We used a machine-learned model to estimate what the named method would give for every value below; these are not calculations or measurements. Some random noise has been added.

Result for the Rh(111)/rutile-type TiO2(110) junction incorporating Cr at 1/4 monolayer coverage (remark: not checked against measurements), ML-r2SCAN level, work of separation: 1.4 J/m².
We report the ML-r2SCAN+rVV10 relaxed work of separation (impurity left on the energetically preferred surface) for the interface between Ni(111) and Ga2O3(0001) (corundum structure) containing H impurities at 6.2e14 cm⁻² (remark: this method failed a lab check: a work of adhesion's change between two substrates) as 1.06 J/m2.
According to ML-r2SCAN, the separation energy per unit area (after relaxation, impurity kept on the side that minimizes the energy) for V(110) in contact with Y2O3(110) (bixbyite structure) across an interface containing O at 0.92 monolayer coverage (remark: not checked against measurements) equals 1.0 J/m2.
ML-r2SCAN | the interface between Ga(010) and Ta-ended tungsten carbide-type TaN(10-11) containing B impurities at 6.7e14 cm⁻² (remark: not checked against measurements) | relaxed adhesion energy (work per area to split the interface, minimized over which surface keeps the impurity) | 2.77 J/m²
Here the relaxed work of separation for IrO2(100) (rutile structure) coated with TiAl(101), with H impurities at 1.3e15 cm⁻² at the boundary (remark: this method has passed no lab check, and failed one on pairs that react) is given by ML-r2SCAN+rVV10 as about 4.21 J/m2.
The ML-r2SCAN result for the relaxed work of adhesion of TiN(001) bonded to polar orthorhombic hafnia-type ZrO2(210) with B at a dose of 1.2e15 cm^-2 in between (remark: not checked against measurements) is about 1.0 J/m2.
For a system consisting of Mo(110) on Ru-ended RuSi(111) (caesium chloride structure) with 0.75 ML of C between them (remark: not checked against measurements), the ML-r2SCAN relaxed work of adhesion is 3.1 J/m².
The ML-r2SCAN+rVV10 value of the relaxed work of separation for the Ru(0001)-on-Ta2C(01-12) (anti-CdI2 structure) interface carrying 2.2 atoms/nm² of H (remark: this method has passed no lab check, and failed one on pairs that react) is about 4.24 J/m2.
Question: For the Ir(111)/rhombohedral MoB2-type MoB2(01-12) interface with a sheet density of 5.8e14 N atoms per cm² (remark: not checked against measurements), what is the relaxed work of separation (cost per unit area of detaching the film, with the impurity on the more favourable face) in ML-r2SCAN? Answer: 2.0 J/m2.
Estimated relaxed work of separation for the Sc(0001)/TaN-ended Ta2N(11-21) (ε-Fe2N structure) junction incorporating 5.9 atoms/nm² of F (remark: not checked against measurements) (ML-r2SCAN): about 2.4 J/m².
The ML-r2SCAN prediction for the relaxed separation work (lower of the values for leaving the impurity on the film or on the substrate) of TiN(001) deposited over 5.0 atoms of N per square nanometre on C-ended ζ-Fe2N-type W2C(110) (remark: not checked against measurements) is 1.00 J/m2.
[ML-r2SCAN+rVV10] The relaxed separation energy per unit area for the CuZn(110)/CuAl2-type Ni2B(101) junction incorporating 9.4e14 O atoms per square centimetre (remark: this method has passed no lab check, and failed one on pairs that react) is 1.34 J/m2.
